Estimates from a network trained on simulations for materials that may not exist

With ML-r²SCAN and HSE06, we obtain for the copper platinum fluoride CuPtF<sub>6</sub> in No. 2 a high-frequency dielectric constant ε<sub>∞</sub> of 2.92.

Calculations on Tl2In4As3P3 in P21/m with ML-r²SCAN yield a high-frequency dielectric constant ε<sub>∞</sub> of 14.6.

With ML-HSE, we obtain for YGa<sub>6</sub>TeAuS<sub>9</sub> in No. 9 a high-frequency dielectric constant ε<sub>∞</sub> of 6.25.

Calculations on Ca2SnSe3F2 in Pnma with ML-r²SCAN yield an optical dielectric constant calculated with r2SCAN of 5.15.

Calculations on ordered In<sub>0.75</sub>Al<sub>0.25</sub>P in No. 31 with ML-HSEsol yield a high-frequency dielectric constant ε<sub>∞</sub> of 8.5.

Calculations on the zinc indium oxide Zn<sub>2</sub>In<sub>2</sub>O<sub>5</sub> in No. 8 with ML-HSE yield a high-frequency dielectric constant ε<sub>∞</sub> of 3.95.

Calculations on Sr(SH)Cl·4H<sub>2</sub>O in No. 2 with ML-r²SCAN and r²SCAN+rVV10 yield a high-frequency dielectric constant ε<sub>∞</sub> of 2.60.

With ML-r²SCAN+U and HSE06, we obtain for CoCr2O6 in Amm2 a high-frequency dielectric constant ε<sub>∞</sub> of 5.93.

With ML-HSE06, on the structure from r²SCAN+U, we obtain for Sr2NiWO6 in I4/m a high-frequency dielectric constant ε<sub>∞</sub> of 4.29.

Calculations on the cesium sodium copper bromide CsNa<sub>2</sub>CuBr<sub>4</sub> in No. 63 with ML-r²SCAN yield an optical dielectric constant calculated with r2SCAN of 3.10.

With ML-r²SCAN, we obtain for the lanthanum zinc platinum oxide La<sub>2</sub>ZnPtO<sub>6</sub> in No. 166 a high-frequency dielectric constant ε<sub>∞</sub> of 5.71.

With ML-r²SCAN, we obtain for CdHfO3 in Pnma an optical dielectric constant calculated with r2SCAN of 4.75.

Calculations on the zirconium zinc nickel oxide Zr<sub>7</sub>ZnNiO<sub>16</sub> in No. 14 with ML-PBE0 yield a high-frequency dielectric constant ε<sub>∞</sub> of 4.50.

With ML-r²SCAN, we obtain for ordered Zn<sub>0.75</sub>Mg<sub>0.25</sub>S in No. 121 a high-frequency dielectric constant ε<sub>∞</sub> of 4.95.

With ML-HSE, we obtain for the cesium chromium chloride CsCrCl<sub>3</sub> in No. 15 a high-frequency dielectric constant ε<sub>∞</sub> of 2.97.

Calculations on the sodium nickel platinum oxide Na<sub>4</sub>NiPtO<sub>4</sub> in No. 47 with ML-HSE yield a high-frequency dielectric constant ε<sub>∞</sub> of 3.67.

Calculations on the rubidium indium phosphide Rb<sub>5</sub>InP<sub>3</sub> in No. 62 with ML-r²SCAN yield an optical dielectric constant calculated with r2SCAN of 5.65.

With ML-r²SCAN, we obtain for GeBiSe in No. 52 a high-frequency dielectric constant ε<sub>∞</sub> of 11.5.

Calculations on the lithium iron tungsten oxide Li<sub>2</sub>Fe<sub>2</sub>W<sub>3</sub>O<sub>12</sub> in No. 60 with ML-r²SCAN yield an optical dielectric constant calculated with r2SCAN of 3.90.

Calculations on CuCrO4 in P-1 with ML-HSE06, on the structure from r²SCAN yield a high-frequency dielectric constant ε<sub>∞</sub> of 4.36.

Calculations on AcAu(CO3)2 in C2/c with ML-HSE yield a high-frequency dielectric constant ε<sub>∞</sub> of 2.94.

Calculations on Sc<sub>3</sub>MoH<sub>2</sub>O<sub>10</sub> in No. 166 with ML-HSE06, on the structure from r²SCANh yield an ε<sub>∞</sub> (HSE06) of 3.98.

Calculations on the lithium beryllium oxide Li<sub>2</sub>BeO<sub>2</sub> in No. 72 with ML-HSE yield a high-frequency dielectric constant ε<sub>∞</sub> of 2.70.

Calculations on SrCaBe4Al4N8 in P4/m with ML-r²SCAN yield an optical dielectric constant calculated with r2SCAN of 4.72.

Calculations on Mg<sub>10</sub>Cd<sub>3</sub>P<sub>2</sub>Se<sub>15</sub> in No. 9 with ML-HSEsol yield a high-frequency dielectric constant ε<sub>∞</sub> of 5.11.

Calculations on RbZnHP<sub>2</sub>O<sub>7</sub> in No. 2 with ML-HSE yield a high-frequency dielectric constant ε<sub>∞</sub> of 2.42.

With ML-r²SCAN, we obtain for LiCa3YZn3SeS7 in R3m an optical dielectric constant calculated with r2SCAN of 5.17.

Calculations on La<sub>6</sub>Mg<sub>3</sub>Te<sub>2</sub>Se<sub>4</sub>O<sub>6</sub> in No. 8 with ML-r²SCAN0 yield a high-frequency dielectric constant ε<sub>∞</sub> of 5.35.

Calculations on CsSbTe<sub>2</sub> in No. 14 with ML-r²SCAN and r²SCAN+rVV10 yield a high-frequency dielectric constant ε<sub>∞</sub> of 8.4.

Calculations on the strontium aluminum fluoride SrAlF<sub>5</sub> in No. 33 with ML-HSE yield a high-frequency dielectric constant ε<sub>∞</sub> of 2.04.

Calculations on Li<sub>6</sub>ZnCdSi<sub>2</sub>O<sub>9</sub> in No. 50 with ML-r²SCAN yield an optical dielectric constant calculated with r2SCAN of 2.88.

Calculations on FeTaO4 in P2/c with ML-r²SCAN yield an optical dielectric constant calculated with r2SCAN of 6.03.